Machine-learning estimates, not calculations

Crystal; Theory; Remark; Work of separation [J/m2]
monoclinic ScAl3N4 (010) [wurtzite (11-20)] deposited on trigonal MgBr2 (0001); ML-estimated r2SCAN+rVV10; -; 0.3
orthorhombic CrB (010) deposited on cubic CsAu (110); ML-estimated r2SCAN+rVV10; this method failed a lab check: work of separation; 1.3
fcc Cu (100) deposited on L10 NbIr (100); ML-estimated r2SCAN+rVV10; -; 3.8
cubic LuRh2 (110) deposited on oP10-CrB4 (100); ML-estimated r2SCAN+rVV10; -; 4.5
C2/m Ta2Te3(20-1) on Pnna GeAsSe(001); ML-estimated r2SCAN+rVV10; this method failed a lab check: work of separation; 0.2
TiSi2 (010) [Fddd] deposited on tetragonal NbTe4 (111); ML-estimated r2SCAN+rVV10; -; 1.5
W(110) on NaTaO3(001) (orthorhombic perovskite structure); ML-estimated r2SCAN+rVV10; this method failed a lab check: a work of adhesion's change between two substrates; 1.8
orthorhombic InVO4 (011) deposited on orthorhombic MgGeN2 (010); ML-estimated r2SCAN+rVV10; -; 1.5
P41212 SiO2(100) on F-43m GaSb(110); ML-estimated r2SCAN+rVV10; -; 1.6
kagome CoSn (0001) deposited on α-Ti3AlC2 (0001); ML-estimated r2SCAN+rVV10; -; 4.9
tetragonal TiAl (001) deposited on β-Mo2N (101); ML-estimated r2SCAN+rVV10; -; 4.7
I41/amd YSi2(103) on Pnnm CuSe2(001); ML-estimated r2SCAN+rVV10; -; 1.4
Fm-3m Ni(100) on P4/nmm LaOBr(001); ML-estimated r2SCAN+rVV10; this method failed a lab check: work of separation; 0.7
fcc Th (111) deposited on tetragonal CuAl2 (110); ML-estimated r2SCAN+rVV10; -; 2.6
Fm-3m HfO2(110) on Pna21 MgSiN2(010); ML-estimated r2SCAN+rVV10; -; 1.8
Pt (001) in contact with PbF2 (111) (fluorite type); ML-estimated r2SCAN+rVV10; this method failed a lab check: a work of adhesion's change between two substrates; 0.8